These calculated values have been blurred a little, so none is exact.

In the approximate r²SCAN description of the In–vacancy pair moving on the Cu sublattice in Cu (Fm-3m, fcc), the vacancy–solute binding energy (positive values indicate attraction) is about 0.40 eV.
As for the Co–vacancy pair moving on the Nb sublattice in Nb (Im-3m, bcc), the vacancy–solute binding energy (positive values indicate attraction) with approximate r²SCAN comes out at 0.3 eV.
For the W–vacancy pair moving on the Ni sublattice in Ni (Fm-3m, fcc), the vacancy–solute binding energy (positive values indicate attraction) expected from approximate r²SCAN is 0.07 eV.
Here the vacancy–solute binding energy (positive values indicate attraction) for Zn migration by the vacancy mechanism in Al (Fm-3m, fcc, on Al's site, paired with a vacancy of Al) is given by approximate r²SCAN as 0.1 eV.
Result for the Pt–vacancy pair moving on the Ag sublattice in Ag (Fm-3m, fcc), approximate r²SCAN level, vacancy–solute binding energy (positive values indicate attraction): 0.0 eV.
The vacancy–solute binding energy (positive values indicate attraction) for the Mn–vacancy pair moving on the Ag sublattice in Ag (Fm-3m, fcc), according to approximate r²SCAN, is about 0.07 eV.
The vacancy–solute binding energy (positive values indicate attraction) that approximate r²SCAN assigns to W migration by the vacancy mechanism in Al (Fm-3m, fcc, on Al's site, paired with a vacancy of Al) is about 0.15 eV.
Q: What is the approximate r²SCAN vacancy–solute binding energy (positive values indicate attraction) for the Pt–vacancy pair moving on the Ag sublattice in Ag (Fm-3m, fcc)? A: about 0.02 eV.
Property: vacancy–solute binding energy (positive values indicate attraction); system: the Ni–vacancy pair moving on the Ru sublattice in Ru (P63/mmc, hcp); approximate r²SCAN value: about 0.2 eV.
The value we adopt for the approximate r²SCAN vacancy–solute binding energy (positive values indicate attraction) of Zn migration by the vacancy mechanism in Cu (Fm-3m, fcc, on Cu's site, paired with a vacancy of Cu) is 0.14 eV.
